# Estimates from a network trained on simulations for materials that may not exist

[ML-PBEsol] Ga₄BiSb₃ (P-1): modulus of elasticity = 76 GPa
[ML-r2SCAN] Ba₃Ge₄ (Cmcm): modulus of elasticity = 55 GPa
[ML-r2SCAN] LaPd₂SbSn (P4/nmm): modulus of elasticity = 76 GPa
[ML-r2SCAN] ScAlSe₂O (P-3): modulus of elasticity = 62 GPa
[ML-r2SCAN] Ti₂CrPt₂CuGa₂ (P-4m2): modulus of elasticity = 176 GPa
[ML-LDA] Zr3MnTe6Se (P-1): modulus of elasticity = 63 GPa
[ML-r2SCAN] SrCd₂S₃ (P-3m1): modulus of elasticity = 82 GPa
[ML-r2SCAN] Er₅Ga₁₅Se₂₈ (P4₂/mmc): modulus of elasticity = 61 GPa
[ML-r2SCAN] Zr₁₂Zn₁₀Fe₂Sn₃ (Pmm2): modulus of elasticity = 136 GPa
[ML-r2SCAN] Hg₃SeS₂ (Fdd2): modulus of elasticity = 35.5 GPa
[ML-r2SCAN] Mo₄RuSi (P2₁/m): modulus of elasticity = 321 GPa
[ML-r2SCAN+U] Ca2CuVO6 (Cmcm): modulus of elasticity = 102 GPa